Machine-learning estimates, not calculations

P-4m2 CdZnTe2(100) [zincblende (110)] on Cmc21 Bi2SiO5(110) was studied in estimated r2SCAN+rVV10, where its ideal work of separation (W_sep) equals 0.36 J/m2. BaAg₂(011) (Imma)/TiSi₂(001) (Fddd) was studied in estimated r2SCAN+rVV10, where its ideal work of separation (W_sep) equals 1.42 J/m2. Within estimated r2SCAN+rVV10, the CeO₂(111)–Ni(001) interface (remark: this method failed a lab check: a work of adhesion's change between two substrates) is found to have a separation work of 2.04 J/m2. the VSi₂(0001)–La(001) interface was studied in estimated r2SCAN+rVV10 (remark: this method has passed no lab check, and failed one on pairs that react), where its separation work equals 2.59 J/m2. CdTe(100) (F4̄3m)/Y₆WO₁₂(011̄2) (R3̄) was studied in estimated r2SCAN+rVV10, where its ideal work of separation (W_sep) equals 0.82 J/m2. Pm-3m TiRu(100) on C2/m Nb6C5(11-1) was studied in estimated r2SCAN+rVV10, where its ideal work of separation (W_sep) equals 4.39 J/m2. Within estimated r2SCAN+rVV10, the NbN(001)–Pt(111) interface (remark: this method has passed no lab check, and failed one on pairs that react) is found to have a separation work of 3.5 J/m2. Within estimated r2SCAN+rVV10, MoB₂(101̄4) (R3̄m)/BaCl₂(001) (Pnma) (remark: this method failed a lab check: work of separation) is found to have an ideal work of separation (W_sep) of 0.83 J/m2. Within estimated r2SCAN+rVV10, Be(0001) (P6₃/mmc)/Ba₂ZnN₂(110) (I4/mmm) (remark: this method failed a lab check: work of separation) is found to have an ideal work of separation (W_sep) of 0.96 J/m2. Within estimated r2SCAN+rVV10, Ru(101̄1) (P6₃/mmc)/YbHg(111) (Pm3̄m) is found to have an ideal work of separation (W_sep) of 2.86 J/m2. K₂PtS₂(001) (Immm)/BaAgSb(0001) (P6₃/mmc) was studied in estimated r2SCAN+rVV10, where its ideal work of separation (W_sep) equals 0.92 J/m2. C(0001) (P6₃/mmc)/CaZn₂As₂(0001) (P3̄m1) was studied in estimated r2SCAN+rVV10 (remark: this method failed a lab check: work of separation), where its ideal work of separation (W_sep) equals 0.35 J/m2.